Crystal; Space group; Case; Functional; Remark; Result
CuAgV2; P4/mmm; -; ML-r²SCAN; -; bulk modulus 126 GPa
melt-quenched amorphous SnO₂-ZrO₂ (molar ratio 75:25); -; -; ML-r²SCAN with HSE06's shift; "a learned potential made the glass; this method failed a lab check"; estimated Tauc gap 3.0 eV
Zr₃Ga₂/Ga₂AsSb (001); -; -; ML-r²SCAN with HSE06 band edges; this method failed a lab check; electron barrier 0.1 eV
Ir₂V₂Rh; I4/mmm; vanadium vacancy hopping, path: the easiest; ML-r²SCAN on a learned potential's paths; -; migration barrier 1.7 eV
CuNb₂O₄; Cmcm; (023)-oriented surface; ML-PBEsol; -; work function 4.1 eV
amorphous Mg52Si38Fe10 oxynitride with 30% N; -; -; ML-r²SCAN; a learned potential made the glass; static dielectric constant 10
TeSe₂; Ia3̄; interstitial Te diffusion, ion charge: 2, path: the easiest; ML-r²SCAN on a learned potential's paths; -; migration barrier 0.4 eV
a-Ca₃₆Zr₃₄Hf₃₀ (at.%); -; -; ML-r²SCAN; a learned potential made the glass; density 5.7 g/cm³